# Surrogate-model predictions for possibly hypothetical materials

ML-DFT-r2SCAN predicts that intermetallic NbV2Pd (P3) has a shear modulus G of 63 GPa.